Within ML-r2SCAN meta-GGA, cubic ScVAg$_2$ (Fm$\bar{3}$m) is found to have a solar absorptance at zero transmittance of 44.5 %.

CuPd4Pt (C2/m) was studied in ML-r2SCAN meta-GGA, where its Fermi-level density of states equals 1.27 per eV per atom.

Within ML-r2SCAN+rVV10 shifted to the HSE06 gap, monoclinic Na$_2$NpSnTe$_4$ (P2/m) is found to have a birefringence Δn at 589 nm of 0.63.

monoclinic SrAl$_2$SiO$_6$ (C2/c) was studied in ML-r2SCAN+rVV10, where its second-order elastic constant C$_{13}$ equals 47 GPa.

A (011) slab of monoclinic LaTa$_3$O$_9$ (P2$_1$/m) was studied in ML-r2SCAN meta-GGA, where its predicted surface band gap equals 3.19 eV.

Tl4Ge2Ir2O5 (P21/m) was studied in ML-r2SCAN meta-GGA, where its average sound speed v$_{avg}$ equals 1.53 km/s.

Within ML-r2SCAN+U shifted to the HSE06 gap, Co2Ni8GeO25 (P-3c1) is found to have a birefringence Δn at 589 nm of 0.26.

triclinic C$_{12}$B$_{10}$O$_2$ (P$\bar{1}$) was studied in ML-r2SCAN+rVV10, where its second-order elastic constant C$_{44}$ equals 73.8 GPa.